* Hf deposited on O-terminated diamond(001): ML-r2SCAN specific interfacial energy -6.23 J m-2
* Ca2Au3Pb6 (space group Cmcm), (010) surface: ML-r2SCAN surface energy per unit area 0.39 J m-2
* monoclinic Ca2LaNi4In2 (space group C2/m): ML-r2SCAN estimated band gap Eg 0.00 eV
* non-crystalline InWHfON (20.6 at.% In, 10.3 at.% W, 5.9 at.% Hf, 43 at.% O and 20.3 at.% N): ML-r2SCAN with HSE06's shift (remark: a learned potential made the glass; this method failed a lab check) estimated optical band gap (Tauc) 2.84 eV